Please note that all values here are machine-learned estimates of the indicated method's results, not actual calculations or measurements. Some random noise has been added.

For the neutral complex binding energy for Sr substituting for Ge with a single Hf interstitial as its nearest neighbour in SiGe, ordered as zinc blende (the real alloy is random), the surrogate HSE06 value is about 2.6 eV.
This section concerns an extra Cu atom between lattice sites and one Ni atom in place of a host Zn atom on neighbouring sites in ZnS (F-43m), whose pairing energy (isolated neutral defects minus neutral pair, positive if bound) in surrogate HSE06 is 1.3 eV.
The surrogate r2SCAN+rVV10 number for the relaxed work of adhesion of the CuZn(110)-on-C40-type TaSi2(11-21) interface carrying C impurities at 6.9e14 cm⁻² (remark: this method has passed no lab check, and failed one on pairs that react) is about 2.3 J/m².
Using surrogate HSE06, we find that the pair dissociation energy (energy needed to split the neutral pair into isolated neutral defects) for the first-neighbour pair formed by a single O atom replacing Si and substitutional Se on the Si site in silicon is 2.4 eV.
Next is the nearest-neighbour configuration of Mo at an interstitial site and Hf at an interstitial site in Si, where surrogate HSE06 puts the defect-pair binding energy (all species neutral, positive for attraction) at 1.3 eV.
The neutral-state binding energy that surrogate HSE06 assigns to the Na interstitial directly beside Te on a host lattice site in Ge is about 0.4 eV.
Applied to the Mn interstitial in the first coordination shell of the Pd_i defect in Ge (Fd-3m) (remark: all defects neutral), surrogate HSE06 gives the defect-defect binding energy as 0.99 eV.
The surrogate r2SCAN+rVV10 result for the relaxed film-substrate work of separation of Ga(010) in contact with Y2O3(110) (bixbyite structure) across an interface containing 3.8 Mn atoms per square nanometre (remark: this method failed a lab check: a work of adhesion's change between two substrates) is 1.3 J/m².
The surrogate HSE06 functional places the neutral-pair binding energy for SiGe, ordered as zinc blende (the real alloy is random) with substitutional As on the Si site sitting right next to H at a site normally held by Si at 1.0 eV.
